Values estimated by a neural network for possibly hypothetical materials:

With ML-DFT (r2SCAN), we obtain for the tetragonal Ni₂Sb(101) surface (P4/nmm, tetragonal) a mean of the two principal surface stresses (tension positive) of 1.23 N/m.

Calculations on the monoclinic Pb₂MnRuO₆(100) surface (P2, monoclinic) with ML-DFT (r2SCAN) yield a mean of the two principal surface stresses (tension positive) of 0.88 N/m.

With ML-DFT (r2SCAN), we obtain for the (112) surface of Au6AlSi (I-42m) a mean of the two principal surface stresses (tension positive) of 2.22 N/m.

With ML-DFT (r2SCAN), we obtain for the monoclinic BaAu₂(MoO₄)₄(110) surface (C2/m, monoclinic) a mean of the two principal surface stresses (tension positive) of 0.30 N/m.

With ML-DFT (r2SCAN), we obtain for the tetragonal DyPd₂N₂(101) surface (I4/mmm, tetragonal) a mean of the two principal surface stresses (tension positive) of 0.74 N/m.

Calculations on the orthorhombic BaSrNdCu₃Se₅(130) surface (Cmcm, orthorhombic) with ML-DFT (r2SCAN) yield a mean of the two principal surface stresses (tension positive) of 0.63 N/m.

With ML-DFT (r2SCAN), we obtain for the triclinic MoO₂Cl₂(11̄1) surface (P1, triclinic) a mean of the two principal surface stresses (tension positive) of 0.00 N/m.

With ML-r²SCAN+rVV10, we obtain for the monoclinic Ag₇TaS₆(010) surface (Pc, monoclinic) a mean of the two principal surface stresses (tension positive) of 0.07 N/m.

With ML-r²SCAN+rVV10, we obtain for the tetragonal NaInSe₂(100) surface (I4/mcm, tetragonal) a mean of the two principal surface stresses (tension positive) of 0.30 N/m.

Calculations on the tetragonal Sc₅RuSn₂(101) surface (I4/mcm, tetragonal) with ML-DFT (r2SCAN) yield a mean of the two principal surface stresses (tension positive) of 0.75 N/m.

Calculations on a (100) slab of monoclinic Sc₂(TaO₃)(TaO₄)(SO₃) (P2₁/c, monoclinic) with ML-DFT (r2SCAN) yield a mean of the two principal surface stresses (tension positive) of 0.72 N/m.

With ML-DFT (r2SCAN), we obtain for the tetragonal TiRhZn(108) surface (P4/nmm, tetragonal) a mean of the two principal surface stresses (tension positive) of 2.08 N/m.

With ML-r²SCAN+rVV10, we obtain for the monoclinic Y₂GeO₄(100) surface (C2/m, monoclinic) a mean of the two principal surface stresses (tension positive) of 0.50 N/m.

Calculations on the tetragonal Mg₈Ga(101) surface (I4/mmm, tetragonal) with ML-DFT (r2SCAN) yield a mean of the two principal surface stresses (tension positive) of 0.90 N/m.

Calculations on the hexagonal Sc₅Mg₃S(112̄2) surface (P6₃/mcm, hexagonal) with ML-DFT (r2SCAN) yield a mean of the two principal surface stresses (tension positive) of 0.49 N/m.

Calculations on the (0001) surface of RaAc11Sb4Te8 (P-3m1) with ML-r²SCAN+rVV10 yield a mean of the two principal surface stresses (tension positive) of 0.28 N/m.

With ML-DFT (r2SCAN), we obtain for the tetragonal Ba₁₀S₁₉(100) surface (P4₂/n, tetragonal) a mean of the two principal surface stresses (tension positive) of 0.33 N/m.

With ML-DFT (r2SCAN), we obtain for the (001) surface of LaAgMo2O8 (P-1) a mean of the two principal surface stresses (tension positive) of 0.69 N/m.

Calculations on the orthorhombic BaErAgTe₃(011) surface (Cmcm, orthorhombic) with ML-r²SCAN+rVV10 yield a mean of the two principal surface stresses (tension positive) of 0.70 N/m.

Calculations on the orthorhombic Cs₂Ga₅P₅(001) surface (Pnma, orthorhombic) with ML-r²SCAN+rVV10 yield a mean of the two principal surface stresses (tension positive) of 0.35 N/m.

Calculations on the orthorhombic Sr₂ScSn₅(111) surface (Cmcm, orthorhombic) with ML-DFT (r2SCAN) yield a mean of the two principal surface stresses (tension positive) of 0.71 N/m.

Calculations on the (120) surface of CaNd2O4 (Pnma) with ML-DFT (r2SCAN) yield a mean of the two principal surface stresses (tension positive) of 0.12 N/m.

Calculations on the hexagonal Lu₂OsIr₃(0001) surface (P6₃/mmc, hexagonal) with ML-DFT (r2SCAN) yield a mean of the two principal surface stresses (tension positive) of 2.79 N/m.

With ML-DFT (r2SCAN), we obtain for the hexagonal KRbTiMo₃O₁₂(112̄0) surface (P6₃, hexagonal) a mean of the two principal surface stresses (tension positive) of 0.17 N/m.